Machine-learning estimates, not calculations

We ran ML-estimated HSE06 on the phosphorus-carbon pair (P_Mg–C_O) in MgO (magnesia) (remark: shallow levels aren't counted) and found that its transition level above valence band (+5/+3) is 1.25 eV.

When Mn on Ge's site next to interstitial Fe in rutile GeO2 in P42/mnm is calculated with estimated HSE06 (remark: shallow levels aren't counted), the transition level above valence band (+3/+2) is 0.62 eV.

We ran estimated HSE06 on the zinc-tin pair (Zn_Si–Sn_Ge) in zinc-blende Si₀.₅Ge₀.₅ in No. 216 (ordered arrangement of the alloy atoms) (remark: shallow levels aren't counted) and found that its transition level above valence band (0/-1) is 0.17 eV.

We ran ML-HSE06 on Lu on Ti's site next to Si on O's site in anatase TiO2 in I41/amd (remark: shallow levels aren't counted) and found that its transition level above valence band (+5/+3) is 2.44 eV.